These calculated values have been blurred a little, so none is exact

Compound  Symmetry  System  Method  Remark  Binding energy (positive if they attract) (Fermi level at the host's own trapped hole's level) [eV]
monoclinic HfO2  P21/c  F on O's site next to interstitial N  approximate hybrid DFT (HSE06)  F_O–N_i can rearrange into a lower defect; N_i can rearrange into a lower defect  -0.53